Neural-network predictions for materials that may not exist (not calculations)

[ML-r²SCAN with HSE06 band edges] Y2Se3 (C2/m), vacant selenium site (remark: further charges may be stable): (+1/0) defect level above the top of the valence band = 1.88 eV
[ML-r²SCAN with HSE06 band edges] ordered K0.125Na0.5Li0.375NbO3 (I-42m), magnesium on the niobium site (remark: further charges may be stable): (+1/0) defect level above the top of the valence band = 0.84 eV
[ML-r²SCAN+rVV10 with HSE06 band edges] K3Y3USe8 (R-3m), F on Se's site (remark: further charges may be stable): (+1/0) defect level above the top of the valence band = 1.66 eV
[ML-r²SCAN with HSE06 band edges] ordered Ga0.5Al0.5P (R3m), chromium on the gallium site (remark: further charges may be stable): (+1/0) defect level above the top of the valence band = 0.60 eV
[ML-DD-RSH-CAM] ordered BaZr0.5Ti0.5SiO5 (P-1), vacant oxygen site (remark: further charges may be stable): (+1/0) defect level above the top of the valence band = 5.59 eV
[ML-HSE06] ordered MgSi0.8Ge1.2O5 (Cmcm), vacant oxygen site (remark: further charges may be stable): (+1/0) defect level above the top of the valence band = 3.13 eV
[ML-r²SCAN with HSE06 band edges] Ca2AgBiS4 (Fmm2), Sr on Ag's site (remark: further charges may be stable): (+1/0) defect level above the top of the valence band = 1.27 eV
[ML-r²SCAN with HSE06 band edges] TaO(PO4) (Pna2_1), niobium on the tantalum site (remark: further charges may be stable): (+1/0) defect level above the top of the valence band = 1.17 eV
[ML-r²SCAN with HSE06 band edges] Zn3BeO4 (Pmn21), Mn on Zn's site (remark: further charges may be stable): (+1/0) defect level above the top of the valence band = 1.44 eV
[ML-HSE06] NbO2 (I4_1/a), sulfur on the oxygen site (remark: further charges may be stable): (+1/0) defect level above the top of the valence band = 0.31 eV
[ML-HSE06] AlTaO4 (C2/m), fluorine on the oxygen site (remark: further charges may be stable): (+1/0) defect level above the top of the valence band = 4.79 eV
[ML-DD-RSH-CAM] Li2Ti6O13 (C2/m), hydrogen interstitial (remark: further charges may be stable): (+1/0) defect level above the top of the valence band = 4.56 eV
[ML-HSE06] GaSiAsS (P3m1), Si vacancy (remark: further charges may be stable): (+1/0) defect level above the top of the valence band = 0.01 eV
[ML-HSE06] ordered In0.5Ga0.5P (R3m), vacant phosphorus site (remark: further charges may be stable): (+1/0) defect level above the top of the valence band = 0.90 eV
[ML-HSE06] InN (P6_3mc), tin on the indium site (remark: further charges may be stable): (+1/0) defect level above the top of the valence band = 0.62 eV
[ML-r²SCAN with HSE06 band edges] InGeO3 (P-31m), hydrogen interstitial (remark: further charges may be stable): (+1/0) defect level above the top of the valence band = 2.75 eV
[ML-HSE06] Li6PS5At (Cc), At on P's site (remark: further charges may be stable): (+1/0) defect level above the top of the valence band = 1.04 eV
[ML-r²SCAN+rVV10 with HSE06 band edges] AlSiSe3 (P-31m), bismuth on the selenium site (remark: further charges may be stable): (+1/0) defect level above the top of the valence band = 1.16 eV
[ML-HSE06] CuGaGeS4 (I-4), Ge on Ga's site (remark: further charges may be stable): (+1/0) defect level above the top of the valence band = 2.01 eV
[ML-r²SCAN+rVV10 with HSE06 band edges] ordered K0.5Na1.5CuAs (Pm), copper antisite on the potassium site (remark: further charges may be stable): (+1/0) defect level above the top of the valence band = 0.10 eV
[ML-r²SCAN with HSE06 band edges] Cu6TaVSe8 (F-43m), Se vacancy (remark: further charges may be stable): (+1/0) defect level above the top of the valence band = 0.83 eV
[ML-DD-RSH-CAM] MgMnSe2 (R3m), Mn on Se's site (remark: further charges may be stable): (+1/0) defect level above the top of the valence band = 2.31 eV
[ML-HSE06] Nb2Co2InSb (I-42d), Sb vacancy (remark: further charges may be stable): (+1/0) defect level above the top of the valence band = 0.73 eV
[ML-r²SCAN+rVV10 with HSE06 band edges] PbTe (Fm-3m), La on Pb's site (remark: further charges may be stable): (+1/0) defect level above the top of the valence band = 1.12 eV